crystal, space group, method, formation energy [eV per atom]
OsWNbB, I4̄m2, ML-GGA-PBEsol, -0.3
CoAg₄F₅, Immm, ML-r²SCAN, -1.3